{"compound": "Cs3Ce3SnTe8", "space_group": "R-3m", "method": "ML-r2SCAN+rVV10", "predicted band gap [eV]": 0.00}
{"compound": "Sr2InVO6", "space_group": "Fm-3m", "method": "ML-DFT-r2SCAN", "hole mass [m_e]": 1.93}
{"compound": "Ca3FeO4", "space_group": "Cm", "method": "ML-DFT-r2SCAN", "shear modulus [GPa]": 46.0}
{"compound": "ZnAu2F8", "space_group": "I422", "method": "ML-DFT-r2SCAN", "static dielectric constant": 5.05}